Neural-network predictions for known or invented materials (not simulated directly)

## amorphous Zr0.9La0.1O1.19N0.51/monolayer WSe2
ML-r2SCAN with hybrid band edges results
remark: a learned potential made the glass; this method failed a lab check
conduction-band offset ΔEc (insulator relative to the semiconductor): 1.22 eV

## crystalline MgMo on top of amorphous ZrO2, interfacial oxygen 2 nm⁻²
ML-r2SCAN results
remark: a learned potential made the glass
work per unit area to separate the interface without relaxation: 3.29 J/m^2

## non-crystalline boron-carbon-nitrogen (12 at.% B, 82 at.% C and 6 at.% N, density 2.812 g/cm³)
ML-r2SCAN+rVV10 results
remark: a learned potential made the glass
Young's modulus (Y): 512 GPa

## ZnIn2O4 [#227], zinc-site aluminum
ML-HSE06 results
remark: further charges may be stable
ε(+/0) − Ev: 2.93 eV